Estimated by a model fitted to DFT

Calculations on P6/mmm TaB2(0001) on I41/amd YSi2(001) with surrogate r2SCAN+rVV10 yield a work of separation of 4.45 J m⁻².

Calculations on Re(0001) on MgF2(100) (rutile structure) with surrogate r2SCAN+rVV10 (remark: this method failed a lab check: a work of adhesion's change between two substrates) yield a work of separation of 0.46 J m⁻².

Calculations on zinc (0001) with a ZrPtGe (001) overlayer with surrogate r2SCAN+rVV10 yield a work of separation of 2.24 J m⁻².

With surrogate r2SCAN+rVV10, we obtain for calcium fluoride (110) with a hafnium nitride (100) overlayer (remark: this method failed a lab check: work of separation) a work of separation of 1.05 J m⁻².

Calculations on lutetium niobate (010) with a TbMg (110) overlayer with surrogate r2SCAN+rVV10 (remark: this method failed a lab check: work of separation) yield a work of separation of 1.44 J m⁻².

With surrogate r2SCAN+rVV10, we obtain for potassium magnesium fluoride (100) with an IrGe$_4$ (10$\bar{1}$0) overlayer (remark: this method failed a lab check: work of separation) a work of separation of 0.34 J m⁻².

With surrogate r2SCAN+rVV10, we obtain for I41/amd YSi2(101) on C2/m AlNbO4(20-1) (remark: this method failed a lab check: work of separation) a work of separation of 1.04 J m⁻².

With surrogate r2SCAN+rVV10, we obtain for FeNi$_3$ (100) with a copper (100) overlayer a work of separation of 4.72 J m⁻².